compound	functional	remark	ideal work of separation (W_sep) [J m⁻²]
Ag (110) deposited on hexagonal BN (0001)	ML-r2SCAN+rVV10	this method failed a lab check	0.46